ML-r2SCAN gives cesium aluminum oxide (Cs3AlO3) (P2_1/c, monoclinic) a high-frequency dielectric constant ε∞ of 3.13.